Rough figures, taken from calculations and perturbed at random

The O_C–Va_C pair in 3C-SiC (F-43m, cubic) was studied in approximate HSE, where its binding energy of the complex for O_C¹⁺ + Va_C⁰ ⇌ (O_C–Va_C)¹⁺ (positive if bound) equals 1.68 eV.
The C_N–Mn_Ga pair in wurtzite GaN was studied in approximate HSE, where its binding energy of the complex for C_N⁰ + Mn_Ga¹⁺ ⇌ (C_N–Mn_Ga)¹⁺ (positive if bound) equals 1.99 eV.
Within approximate HSE, Ba on Hf's site next to Y on Hf's site in monoclinic HfO2 (P21/c) (remark: the host may rearrange around Ba_Hf–Y_Hf(+2); the host may rearrange around Ba_Hf(+1); a lower state of Ba_Hf(+1) may be missing; the host may rearrange around Y_Hf(+1)) is found to have a binding energy of the complex for Ba_Hf¹⁺ + Y_Hf¹⁺ ⇌ (Ba_Hf–Y_Hf)²⁺ (positive if bound) of 0.22 eV.